An O atom occupying a Te lattice site (OTe) in Be₅Te₃Se₂ (I-4m2) was studied in ML-r²SCAN with HSE06 band edges (remark: further charges may be stable), where its ε(0/-1) − E_v equals 2.14 eV. Within ML-r²SCAN+rVV10 with HSE06 band edges, the Ge self-interstitial (Geᵢ) in In₆GeSe₁₁ (C2/m) (growth conditions most conducive to defect formation) (remark: further charges may be stable) is found to have a formation energy with the Fermi level at midgap of -0.21 eV.